Output of a DFT surrogate for known or invented materials

Rb2TlSbF6 (R3)
functional: ML-r2SCAN
hole mass: 1.88 m_e